Estimated by a model fitted to DFT

compound & space group & case & method & remark & result \\
\hline
crystalline InGaZnO4, with Ga and Zn ordered in rows & - & first-neighbour pair formed by substitutional Sr on the Ga site and the Ta-on-Zn substitution & ML-predicted HSE06 & - & E_B (neutral) 2.78 eV \\
α-quartz SiO2 & - & complex of F substituting for O and S on the O sublattice at nearest-neighbour separation & ML-HSE06 & - & fixed-charge binding energy for F_O(+1) + S_O(0) → F_O–S_O(+1) 0.59 eV \\
ZnS & - & vacancy-assisted W on Zn sites (with V_Zn), q = +2, zinc-blende & estimated r2SCAN & - & energy barrier for diffusion (excluding formation) 2.05 eV \\
rock-salt MgO & - & single K interstitial adjacent to interstitial Na & ML-estimated HSE06 & shallow levels aren't counted & +2/0 level below the conduction band minimum 0.12 eV \\
wurtzite ZnO & P63mc & I-on-O substitution and the C_Zn substitutional defect on neighbouring sites & estimated HSE06 & shallow levels aren't counted & ε(+1/0) referenced to the valence band edge 2.52 eV \\
monoclinic HfO2 & P21/c & complex of Mn substituting for Hf and the B-on-Hf substitution at nearest-neighbour separation & ML-estimated HSE06 & - & binding energy (positive if they attract) (B_Hf(-1) + Mn_Hf(-1) → B_Hf–Mn_Hf(-2)) 0.29 eV \\
orthorhombic YF3 & - & Ga on interstitial sites [+1] & ML-estimated r2SCAN & - & activation energy for migration 1.05 eV \\
zinc-blende GaAs & F-43m & Sn-on-Ga substitution adjacent to a single Cu interstitial & estimated HSE06 & - & fixed-charge binding energy for Sn_Ga(+1) + Cu_i(-1) → Sn_Ga–Cu_i(0) 0.5 eV \\
c-Si & - & yttrium in place of one silicon atom paired with an extra, interstitial oxygen atom & ML-predicted HSE06 & shallow levels aren't counted & (0/-1) level measured from the valence band maximum 0.77 eV \\
4H-SiC & P63mc & Sn on C's site next to interstitial N & surrogate HSE06 & - & binding energy (positive if they attract) (between neutral defects) -0.04 eV \\
ceria (CeO2) & - & Ca replacing a Ce atom beside C replacing a Ce atom & ML-estimated HSE06 & shallow levels aren't counted & energy of the +1/0 transition above the valence band top 0.85 eV \\
diamond (C) & - & defect pair of a vanadium interstitial and a C self-interstitial & surrogate HSE06 & - & binding energy (isolated defects minus complex) for EF at the VBM 2.19 eV \\
rutile TiO2 & P42/mnm & single F atom replacing O and Ba occupying one Ti site side by side & ML-estimated HSE06 & - & neutral binding energy 2.47 eV \\
hexagonal La2O3 & - & complex of I replacing an O atom and Y on the La site & ML-estimated HSE06 & shallow levels aren't counted & ε(+1/-1) above the valence band maximum 4.66 eV \\
rutile SnO2 & - & first-neighbour pair formed by Al substituting for Sn and substitutional Se on the O site & ML-HSE06 & - & binding energy (positive if they attract) (between neutral defects) 1.27 eV \\
litharge-type SnO & - & complex of a C_O substitution and F replacing an O atom & ML-estimated HSE06 & - & binding energy (positive if they attract) (Fermi level at mid-gap) 0.11 eV \\